Surrogate-model predictions

tetragonal ZrO2, N on interstitial sites in charge state -1 by estimated r2SCAN -> rate-limiting migration barrier 1.14 eV
zinc-blende GaAs, F substituting As and migrating via a As vacancy [+1] by ML-predicted HSE06 -> migration enthalpy 2.62 eV
SiC (F-43m), interstitial N atom [+2], 3C by ML-estimated r2SCAN -> migration barrier 2.52 eV
Si2N2O (Cmc21), Sn(i) in charge state +2, orthorhombic by surrogate r2SCAN -> migration barrier 0.92 eV
Cu2O (Pn-3m), mobile interstitial As in the -1 charge state, cuprite by estimated r2SCAN -> rate-limiting migration barrier 0.57 eV
CaF2 (Fm-3m), migration of interstitial As, fluorite-type, charge +3 by estimated r2SCAN -> migration barrier 1.94 eV
YF3, diffusing Pd interstitials with charge +2, orthorhombic by estimated r2SCAN -> hopping barrier for long-range diffusion 1.81 eV
GeO2 (P3121), interstitial Mo diffusion, α-quartz, charge +4 by ML-estimated r2SCAN -> activation energy for migration 1.38 eV
ZrSiO4 (I41/amd), diffusing N interstitials in the +1 charge state, zircon-type by surrogate r2SCAN -> migration barrier 1.93 eV
ZnO, Pd in interstitial configuration [+2], wurtzite by ML-estimated r2SCAN -> migration barrier 1.12 eV
Ge (Fd-3m), vanadium migration by the interstitial mechanism, diamond-cubic, charge 0 by surrogate hybrid DFT (HSE06) -> migration barrier 1 eV
bixbyite Sc2O3, interstitial W [+3] by surrogate HSE06 -> diffusion barrier 2.43 eV